# Neural-network predictions (not first-principles results)

amorphous 98HfO₂–2Al₂O₃ (mol%) by ML-r2SCAN with HSE06's shift (remark: a learned potential made the glass; this method failed a lab check) => estimated Tauc gap 5.48 eV
amorphous Zn₀.₉₆B₀.₀₂Mg₀.₀₂O₀.₁₉₂N₀.₅₄₆ by ML-r2SCAN with HSE06's shift (remark: a learned potential made the glass; this method failed a lab check) => estimated Tauc gap 1.80 eV
amorphous Al59K15Zr13B13 oxide by ML-r2SCAN with HSE06's shift (remark: a learned potential made the glass; this method failed a lab check) => estimated Tauc gap 5.71 eV
amorphous 35.5La₂O₃–38.7ZrO₂–12.9Y₂O₃–12.9Ta₂O₅ (mol%) by ML-r2SCAN with HSE06's shift (remark: a learned potential made the glass; this method failed a lab check) => estimated Tauc gap 5.13 eV
amorphous In₀.₉₇Sr₀.₀₃O₀.₂₇N₀.₈₁ by ML-r2SCAN with HSE06's shift (remark: a learned potential made the glass; this method failed a lab check) => estimated Tauc gap 1.37 eV
amorphous Ge51Si49 oxide by ML-r2SCAN with HSE06's shift (remark: a learned potential made the glass; this method failed a lab check) => estimated Tauc gap 5.55 eV
amorphous Te₂₄Bi₆Se₇₀ by ML-r2SCAN with HSE06's shift (remark: a learned potential made the glass; this method failed a lab check) => estimated Tauc gap 1.00 eV
amorphous Mo₂₉Sb₁₁S₅Te₅₅ by ML-r2SCAN with HSE06's shift (remark: a learned potential made the glass; this method failed a lab check) => estimated Tauc gap 1.22 eV
amorphous 23.5La₂O₃–48.1SiO₂–22.2GeO₂–6.2HfO₂ (mol%) by ML-r2SCAN with HSE06's shift (remark: a learned potential made the glass; this method failed a lab check) => estimated Tauc gap 5.98 eV
amorphous La₀.₄Hf₀.₃₉Al₀.₂₁O₀.₆₆₂N₀.₆₈₉ by ML-r2SCAN with HSE06's shift (remark: a learned potential made the glass; this method failed a lab check) => estimated Tauc gap 3.27 eV
amorphous Sn50Ge10S40 by ML-r2SCAN with HSE06's shift (remark: a learned potential made the glass; this method failed a lab check) => estimated Tauc gap 0.44 eV
amorphous 86.5TeO₂–8.1Al₂O₃–5.4ZnO (mol%) by ML-r2SCAN with HSE06's shift (remark: a learned potential made the glass; this method failed a lab check) => estimated Tauc gap 3.67 eV